However they are worded, all statements below give machine-learned estimates of the named method's results, not calculations or measurements. Some random noise has been added.

As for the Cr (bcc)/Si (111) heterointerface hosting a single Ti interstitial (remark: an idealized interface), the segregation energy (dopant energy at the best interface site minus that inside the semiconductor) with surrogate r²SCAN comes out at about -2.7 eV.
The surrogate r²SCAN functional places the dopant segregation energy (best interface site relative to the semiconductor interior, negative if the interface is preferred) for Al substituting for Si at the boundary between SiGe (110) and a film of Pt (remark: an idealized interface) at -1.2 eV.
We consider an interstitial Pt atom sitting between the TaRh3 film and the Si (110) surface (remark: an idealized interface), for which the surrogate r²SCAN segregation energy (negative when the best interface site is more stable than a site inside the semiconductor) is about -1.16 eV.
The surrogate r²SCAN segregation energy (energy change on moving the dopant from inside the semiconductor to its most stable interface site) for the Au_i defect placed at the VGe2 (CrSi2 type)-on-Si (110) interface (remark: an idealized interface) is about -2.4 eV.
This section concerns an extra Mo atom between lattice sites at the interface between La5Si3 and Si (100) (remark: an idealized interface), whose solute segregation energy (energy with the dopant at its preferred interface site less that with it in the semiconductor) in surrogate r²SCAN is about -1.9 eV.
For reference, the surrogate r²SCAN segregation energy (best interface site versus semiconductor bulk, negative values favour pile-up) for an interstitial Zr atom at the Nb3Ga/Si (111) interface (remark: an idealized interface) is -3.82 eV.
For the V5Si3 (relaxed from COD 1539602)/Ge (100) interface with a single Se atom replacing Ge (remark: an idealized interface), surrogate r²SCAN gives the interfacial segregation energy as -3.7 eV.
